Surrogate-model predictions

* monoclinic BiSe2(10-1)/orthorhombic CaCl2(100) interface: surrogate r²SCAN+rVV10 ideal work of separation (W_sep) 0.44 J/m^2
* hexagonal Tm(0001)/cubic ThN(100) interface: surrogate r²SCAN+rVV10 ideal work of separation (W_sep) 2.28 J/m^2
* δ-NbN(100)/hexagonal LaCu2(10-10) interface: surrogate r²SCAN+rVV10 ideal work of separation (W_sep) 1.92 J/m^2
* monoclinic Pt6Si5(001)/cubic AcH2(111) interface: surrogate r²SCAN+rVV10 ideal work of separation (W_sep) 2.39 J/m^2
* tetragonal MoO2(001)/cubic Rb3AuO(100) interface: surrogate r²SCAN+rVV10 (remark: this method failed a lab check: work of separation) ideal work of separation (W_sep) 1 J/m^2
* cubic HoTl(111)/ZrSi2-type HfGe2(010) interface: surrogate r²SCAN+rVV10 ideal work of separation (W_sep) 2.32 J/m^2
* hexagonal ZrB2(0001)/orthorhombic SrCaGe(001) interface: surrogate r²SCAN+rVV10 (remark: this method failed a lab check: work of separation) ideal work of separation (W_sep) 2.29 J/m^2
* γ′-Cu3Al(001)/tetragonal Ta2Si(112) interface: surrogate r²SCAN+rVV10 ideal work of separation (W_sep) 3.92 J/m^2
* cubic TiC(100)/hexagonal LaGa2(0001) interface: surrogate r²SCAN+rVV10 ideal work of separation (W_sep) 2.19 J/m^2
* cubic MgAl2O4(100)/cubic CaS(100) interface: surrogate r²SCAN+rVV10 ideal work of separation (W_sep) 1.48 J/m^2
* hexagonal MnAs(10-10)/cubic BeSe(110) interface: surrogate r²SCAN+rVV10 (remark: this method failed a lab check: work of separation) ideal work of separation (W_sep) 0.31 J/m^2
* bcc Li(110)/X1-La2SiO5(010) interface: surrogate r²SCAN+rVV10 (remark: this method failed a lab check: work of separation) ideal work of separation (W_sep) 0.97 J/m^2
* Re(0001) on a BeO(11−20) substrate: surrogate r²SCAN+rVV10 (remark: this method failed a lab check: a work of adhesion's change between two substrates) separation work 1.12 J/m^2
* antifluorite Na2O(110)/orthorhombic CaZrO3(010) interface: surrogate r²SCAN+rVV10 ideal work of separation (W_sep) 1.71 J/m^2
* tetragonal LaOCl(001)/hexagonal SrCuAs(10-10) interface: surrogate r²SCAN+rVV10 ideal work of separation (W_sep) 0.7 J/m^2
* P63/mmc BaAgSb(10-10) on F-43m ErAuSn(110): surrogate r²SCAN+rVV10 ideal work of separation (W_sep) 1.17 J/m^2